Estimates from a network trained on simulations (not calculations).

Q: What does ML-r2SCAN+rVV10 give for a-In$_{42}$Ga$_{9}$Sb$_{35}$Te$_{14}$ (at.%) (remark: a learned potential made the glass)?
A: The density is 6.3 g/cm³.